Machine-learning estimates, not calculations

[surrogate HSE06] HfO2 (space group Pca21), Si atom occupying an O site next to a H atom at an interstitial site: defect-pair binding energy for Si_O(0) + H_i(+1) → Si_O–H_i(+1) = 1.11 eV
[ML-estimated HSE06] α-Al2O3, Ta at a site normally held by Al and a single N atom replacing O side by side: complex binding energy, N_O(-1) + Ta_Al(+1) → N_O–Ta_Al(0) = 1.11 eV
[ML-HSE06] silicon, one N atom in an interstitial position and an interstitial Co atom on neighbouring sites: complex binding energy with E_F at mid-gap = 1.27 eV
[surrogate HSE06] 4H-SiC (space group P63mc), Cl_C-Ru_C complex: binding energy of the 0 complex = 1.12 eV
[surrogate HSE06] wurtzite GaN, nearest-neighbor pair of lanthanum substituting for gallium and aluminum on the gallium site: binding energy with the Fermi level at the valence band's top = 0.1 eV
[ML-estimated HSE06] β-Ga2O3, complex of Ti at a site normally held by Ga and a single Ga interstitial at nearest-neighbour separation: pair binding energy at total charge +4 = -0.92 eV
[estimated HSE06] bulk 2H-WSe2, substitutional iron on the tungsten sublattice paired with tantalum replacing a tungsten atom: binding energy (positive if they attract) (Fermi level at the conduction band's bottom) = -0.82 eV
[ML-predicted HSE06] α-quartz SiO2, 1NN complex of substitutional Hf on the Si site with Fe occupying one Si site: reaction energy gain for Fe_Si(-1) + Hf_Si(0) → Fe_Si–Hf_Si(-1) = -0.01 eV